Ho on AlGaSb2(110) was studied in ML-r²SCAN, where its interface energy equals -2.1 J m⁻².